Estimates from a network trained on simulations for materials that may not exist.

[ML-r2SCAN meta-GGA] a-H60N19B14C7 (2.335 g/cm3) (remark: a learned potential made the glass): ε(0) = 6.13
[ML-r2SCAN+rVV10 with HSE06 band edges] rhombohedral Bi2Te2Se(0001)/cubic PtP2(100) interface: Ev(film) - Ev(substrate) = 0.02 eV
[ML-RPBE] HfPd6Ge6 in #191, (0001) facet: oxygen adsorption energy calculated with the RPBE functional = 0.47 eV
[ML-r2SCAN+rVV10] a-Ta45Te39S16 (at.%) (remark: a learned potential made the glass): mass per unit volume = 9.38 g/cm3